Learned estimates of DFT results for real and hypothetical materials (not calculations)

With ML-r2SCAN+rVV10, we obtain for Ba₃Mn₂S₇ (I4/mmm) a B_0 of 58 GPa.
Calculations on HfNiSnGe (Fm-3m) with ML-r2SCAN meta-GGA yield a B_0 of 125 GPa.
Calculations on Ba₅Mn₅Se₁₃ (P4/m) with ML-r2SCAN+rVV10 yield a B_0 of 44.0 GPa.
Calculations on TiAl₁₃MoAu (Pma2) with ML-r2SCAN meta-GGA yield a B_0 of 111 GPa.